GaAs0.0625Sb0.9375/In0.125Al0.875As0.4375P0.5625 on In0.375Ga0.625P(001) was studied in ML-HSE06 + spin-orbit coupling (remark: this method failed a lab check), where its Ev(first layer) - Ev(second layer) equals 1.86 eV.